Estimated by a model fitted to DFT

cubic Ir(111)/tetragonal Sr2ZnN2(110); ML-estimated r²SCAN+rVV10 (remark: this method failed a lab check: work of separation); work of separation 2.05 J/m²
hexagonal Hf(0001)/cubic MgPd(110); ML-estimated r²SCAN+rVV10; work of separation 3.2 J/m²
Al(111)/Ta2O5(111) (B-type pentoxide structure); ML-estimated r²SCAN+rVV10 (remark: this method failed a lab check: a work of adhesion's change between two substrates); work of separation 1.03 J/m²
Zr(0001)/PtSi(210) (MnP structure); ML-estimated r²SCAN+rVV10 (remark: this method has passed no lab check, and failed one on pairs that react); work of separation 3.73 J/m²
orthorhombic Ag3Sn(100)/trigonal TiSe2(0001); ML-estimated r²SCAN+rVV10; work of separation 0.75 J/m²
tetragonal Mn2Au(001)/tetragonal SnO2(110); ML-estimated r²SCAN+rVV10 (remark: this method failed a lab check: work of separation); work of separation 2.44 J/m²
Fm-3m La(111) on Cmcm Nb2B3(111); ML-estimated r²SCAN+rVV10; work of separation 3.07 J/m²
B2 SmRh(100)/cubic SrF2(111); ML-estimated r²SCAN+rVV10 (remark: this method failed a lab check: work of separation); work of separation 0.84 J/m²